Estimates from a network trained on simulations for materials that may not exist:

Crystal; Symmetry; Theory; Formation enthalpy [eV atom⁻¹]
monoclinic AuGa4HoSc3; C2/m; ML-r2SCAN; -0.72
Ti6GaGeSbO2; P21/m; ML-r2SCAN; -1.36